These calculated values have been blurred a little, so none is exact.

With exchange and correlation described by approximate r²SCAN, the three-dimensional diffusion barrier (upper limit) for iron interstitial migration in yttrium fluoride (YF<sub>3</sub>) (Pnma, orthorhombic, charge state +3, unpaired electrons: 5) is about 1.7 eV.
Checked the approximate r²SCAN activation barrier for migration along the (0 0 1) plane (upper bound) for gallium interstitial migration in alumina (Al<sub>2</sub>O<sub>3</sub>) (C2/m, θ-phase, charge state +1) and got about 2.68 eV.
For the three-dimensional diffusion barrier (upper limit) of hafnium interstitial migration in gallium nitride (GaN) (P6<sub>3</sub>mc, wurtzite, charge state +4) (remark: In r2SCAN a form with the displaced host atom further from the guest, or the host further rearranged, lies up to 0.2 eV below the lowest compact form), approximate r²SCAN yields 2.4 eV.
Using approximate r²SCAN, we find that the activation barrier for migration along the (0 1 0) plane (upper bound) for bromine interstitial migration in ordered Hf<sub>0.5</sub>Zr<sub>0.5</sub>O<sub>2</sub> (Pc, ordered ferroelectric, charge state +1) is 1.69 eV.
With exchange and correlation described by approximate r²SCAN, the three-dimensional diffusion barrier (upper limit) for W migration by the interstitial mechanism in YF3 (Pnma, orthorhombic, charge +2, unpaired electrons: 2) is about 1.98 eV.
In approximate r²SCAN, the activation barrier for migration along the (0 0 1) plane (upper bound) associated with arsenic interstitial migration in germanium dioxide (GeO<sub>2</sub>) (P4<sub>2</sub>/mnm, rutile, charge state +5) is 1.87 eV.
Approximate r²SCAN three-dimensional diffusion barrier (upper limit) for vacancy-assisted diffusion of substitutional sulfur on oxygen sites in beryllium oxide (BeO) (P6<sub>3</sub>mc, wurtzite, charge state 0) (remark: At the highest saddle the closed shell isn't the lowest electronic state): about 5.64 eV.
With the approximate r²SCAN functional, the three-dimensional diffusion barrier (upper limit) for sulfur interstitial migration in hafnium oxide (HfO<sub>2</sub>) (Pca2<sub>1</sub>, polar orthorhombic, charge state +2) works out to 1.8 eV.
Property: three-dimensional diffusion barrier (upper limit); system: gold interstitial migration in zirconia (ZrO<sub>2</sub>) (P2<sub>1</sub>/c, monoclinic, charge state +3); approximate r²SCAN value: about 3.77 eV.
